# Learned estimates of DFT results for materials that may not exist (not first-principles results)

Ta-Co-Ir compound Ta<sub>5</sub>Co<sub>4</sub>Ir (P4/mmm)
functional: ML-r2SCAN meta-GGA
ρ: 15 g/cm3

Y<sub>2</sub>PO<sub>2</sub> (I4/mmm)
functional: ML-optB86b-vdW
ρ: 4.6 g/cm3

Ca-Pt-Nb compound Ca<sub>2</sub>Pt<sub>3</sub>Nb<sub>9</sub> (C2/c)
functional: ML-r2SCAN meta-GGA
ρ: 9 g/cm3

gold scandium oxide AuScO<sub>2</sub> (R-3m)
functional: ML-r2SCAN meta-GGA
ρ: 8.2 g/cm3